Surrogate-model predictions

{"compound": "hexagonal YGa2(0001) on hexagonal HfB2(0001)", "method": "ML-r2SCAN+rVV10", "W_sep [J m⁻²]": 4.12}
{"compound": "inverse perovskite Ti3AlN(111) on hexagonal Mg(0001)", "method": "ML-r2SCAN+rVV10", "W_sep [J m⁻²]": 2.14}
{"compound": "tetragonal SnO(001) on cubic CeO2(111)", "method": "ML-r2SCAN+rVV10", "W_sep [J m⁻²]": 0.33}
{"compound": "trigonal MgBr2(0001) on cubic K2PdCl6(111)", "method": "ML-r2SCAN+rVV10", "W_sep [J m⁻²]": 0.18}
{"compound": "CsCl-type TbMg(110) on rhombohedral Cs2O(10-14)", "method": "ML-r2SCAN+rVV10", "remark": "this method failed a lab check: work of separation", "W_sep [J m⁻²]": 1.04}
{"compound": "I-4 Zr3Te(100) on Pnma PtGe(001)", "method": "ML-r2SCAN+rVV10", "W_sep [J m⁻²]": 3.14}
{"compound": "cubic LaN(100) on cubic SrTiO3(100)", "method": "ML-r2SCAN+rVV10", "W_sep [J m⁻²]": 3.56}
{"compound": "orthorhombic ZrGe2(010) on hexagonal Nb2AlC(0001)", "method": "ML-r2SCAN+rVV10", "W_sep [J m⁻²]": 4.76}
{"compound": "cubic CoGa(110) on tetragonal RuIn3(101)", "method": "ML-r2SCAN+rVV10", "remark": "this method failed a lab check: work of separation", "W_sep [J m⁻²]": 2.44}
{"compound": "hexagonal FeSn(10-10) on hexagonal Li3As(10-10)", "method": "ML-r2SCAN+rVV10", "remark": "this method failed a lab check: work of separation", "W_sep [J m⁻²]": 0.91}
{"compound": "B2 PrCd(111) on palmierite-type Ba3P2O8(0001)", "method": "ML-r2SCAN+rVV10", "remark": "this method failed a lab check: work of separation", "W_sep [J m⁻²]": 0.97}
{"compound": "FeB-type ZrGe(010) on tetragonal Ir3Si(001)", "method": "ML-r2SCAN+rVV10", "W_sep [J m⁻²]": 4.45}
{"compound": "tetragonal CuAl2(101) on hexagonal PtSn(10-10)", "method": "ML-r2SCAN+rVV10", "W_sep [J m⁻²]": 1.99}
{"compound": "hexagonal Ti(10-11) on trigonal NiTe2(0001)", "method": "ML-r2SCAN+rVV10", "W_sep [J m⁻²]": 2.72}
{"compound": "Cmcm ScGe2(021) on Fm-3m Ag(111)", "method": "ML-r2SCAN+rVV10", "W_sep [J m⁻²]": 1.88}
{"compound": "Pt3Sn(111)/W2C(101) (ζ-Fe2N structure)", "method": "ML-r2SCAN+rVV10", "remark": "this method has passed no lab check, and failed one on pairs that react", "W_sep [J m⁻²]": 3.71}